* MgLa2Si2 (P4/mbm, #127): ML-PBEsol bulk resistivity at room temperature 62 μΩ-cm
* amorphous germanium-antimony-tellurium-selenium (21 at.% Ge, 10 at.% Sb, 17 at.% Te and 52 at.% Se): ML-r2SCAN with HSE06's shift (remark: a learned potential made the glass; this method failed a lab check) estimated band gap energy by the Tauc method 1.28 eV
* MgScLa4 (P4/mmm, #123): ML-r²SCAN bulk modulus 29.5 GPa
* Sr3Pd2Y3 (P-62m, #189): ML-r²SCAN shear modulus G 13.7 GPa
* Ni2InSc3O8 (Cmcm, #63), magnesium at the indium position: ML-r2SCAN with HSE06 band edges (remark: further charges may be stable) (0/-) thermodynamic transition level above the valence band edge 0.77 eV
* Ge6H3ONCl4 (P-1, #2): ML-r2SCAN+rVV10 hole mass 1.83 m_e
* CaBSbO5 (C2/c, #15): ML-r²SCAN heat of formation -2.41 eV atom⁻¹
* W5Al3 (R3m, #160): ML-r²SCAN shear modulus G 105 GPa